Values estimated by a neural network for known or invented materials (not first-principles results):

[ML-r2SCAN] amorphous 55La2O3-45SiO2 (mol%) (remark: a learned potential made the glass): estimated bandgap with tail states = 4.24 eV